Read every value below as a machine-learned estimate of what the stated method would give, not as a calculation or measurement. Some random noise has been added.

Property: solute segregation energy (energy with the dopant at its preferred interface site less that with it in the semiconductor); system: a substitutional Se atom sitting between the CoSi (FeSi type) film and the Ge(100) surface (remark: an idealized interface); surrogate r²SCAN value: -2.0 eV.
Entry for N at a site normally held by Si at the Si(100) face beneath a layer of Sc5Sn3 (relaxed from COD 8104090) (remark: an idealized interface): surrogate r²SCAN segregation energy (energy change on moving the dopant from inside the semiconductor to its most stable interface site) = about -3.2 eV.
System: a single Ru interstitial at the boundary between SiGe(110) and a film of WSi2 (MoSi2 type) (remark: an idealized interface); functional: surrogate r²SCAN; interfacial segregation energy: -1.9 eV.
Our surrogate r²SCAN estimate of the interface segregation energy (lowest-energy interface site minus semiconductor bulk site) for Bi at a site normally held by Si placed at the TiSb (relaxed from COD 1531830)-on-Si(100) interface (remark: an idealized interface) is -1.0 eV.
Our surrogate r²SCAN estimate of the segregation energy (final minus initial energy as the dopant leaves the semiconductor interior for the best interface site) for Bi on the Si sublattice where V meets SiGe(110) (remark: an idealized interface) is -0.9 eV.
Checked the surrogate r²SCAN solute segregation energy (energy with the dopant at its preferred interface site less that with it in the semiconductor) for a single H interstitial at the a-La2O3/Si(100) interface (remark: an idealized interface; a learned potential made the glass) and got -0.2 eV.
With the surrogate r²SCAN functional, the interfacial segregation energy for one Co atom in an interstitial position at the boundary between Si(111) and a film of Zr (remark: an idealized interface) works out to -2.1 eV.
